* BiCoMnO5 in Pbam: ML-r2SCAN meta-GGA G-modulus 78 GPa
* K-doped Au at 750 K: ML-r2SCAN meta-GGA GB segregation free energy -0.93 eV